# A fitted model's guesses

ML-PBEsol+U run on Hf3FeBiBa3O12 (R3m) finished: high-frequency dielectric constant = 5.47